These calculated values have been blurred a little, so none is exact

wurtzite AlN, Ga_Al-N_i pair
functional: approximate HSE06
location of ε(+1/0) above the valence band edge: 2.82 eV

wurtzite GaN [P63mc], Mg on the Ga sublattice as a nearest neighbour of substitutional Zn on the Ga site
functional: approximate HSE06
0/-1 thermodynamic level (from VBM): 0.2 eV